ML-hybrid DFT (HSE06) predicts that the calcium ruthenium gallium boride CaRuGaB6 (Ama2) has an estimated band gap of 0.0 eV.

ML-hybrid DFT (HSE06) gives Be3N2 (P63/mmc) an estimated band gap of 4.5 eV.

ML-hybrid DFT (HSE06) predicts that the magnesium cerium hafnium phosphide Mg3Ce2HfP6 (C2/m) has an estimated band gap of 0.8 eV.

ML-DD-RSH-CAM with spin-orbit coupling predicts that Ca2GdHf3RuO13 (P1) has an estimated band gap of 2.2 eV.

ML-hybrid DFT (HSE06) predicts that La2BiHf2O3NTe (Pm) has an estimated band gap of 0.5 eV.

ML-hybrid DFT (HSE06) predicts that the strontium vanadium oxide SrV8O14 (Pbam) has an estimated band gap of 1.3 eV.

ML-hybrid DFT (HSE06) predicts that Ti2CuNi2Sn2Te10 (Pmm2) has an estimated band gap of 0.0 eV.

ML-hybrid DFT (HSE06) gives MgCr2Te2Se2 (P1) an estimated band gap of 0.7 eV.

ML-hybrid DFT (HSE06) predicts that Al5SiAgPtS9 (C2/m) has an estimated band gap of 1.3 eV.

ML-HSE06+D3 predicts that Y2ZrMgSe6 (P21/c) has an estimated band gap of 1.9 eV.

ML-GW (G0W0 from r2SCAN) gives emplectite (BiCuS2) an estimated band gap of 0.8 eV.

ML-hybrid DFT (HSE06) gives the rubidium beryllium indium chloride RbBeInCl4 (P21/m) an estimated band gap of 4.7 eV.

ML-DD-RSH-CAM predicts that Tl2Cr3O12 (Pbcn) has an estimated band gap of 4.7 eV.

ML-hybrid DFT (HSE06) predicts that SbB2O3F3 (Cm) has an estimated band gap of 6.3 eV.

ML-DD-r2SCANH gives the rubidium neodymium telluride RbNdTe2 (R-3m) (remark: 4f levels left out) an estimated band gap of 2.3 eV.

ML-HSE06+D3 gives CdCo3(OH)Se3Cl (P21/m) an estimated band gap of 1.8 eV.

ML-hybrid DFT (HSE06) gives TePb2Cl6 (Pm) an estimated band gap of 3.2 eV.

ML-GW (G0W0 from HSE06) gives SeCd4As3 (P4/mmm) an estimated band gap of 0.4 eV.

ML-GW (G0W0 from HSE06) gives the lithium cadmium cobalt oxide Li6CdCo2O12 (P1) an estimated band gap of 2.7 eV.

ML-HSE06+D3 gives the lithium barium uranium sulfide Li2Ba2US5 (C2/m) an estimated band gap of 2.3 eV.

ML-hybrid DFT (HSE06) predicts that Zn4TiGe2SiN8 (P21) has an estimated band gap of 4.0 eV.

ML-hybrid DFT (HSE06) gives C15H7Br3N2OS (P-1) an estimated band gap of 3.0 eV.

ML-GW (G0W0 from r2SCAN) predicts that the cesium lanthanum dysprosium selenide Cs7La7Dy2Se17 (C2/m) (remark: 4f levels left out) has an estimated band gap of 3.4 eV.

ML-G0W0 with spin-orbit coupling predicts that Ta3Sb(PO4)6 (R3) has an estimated band gap of 4.7 eV.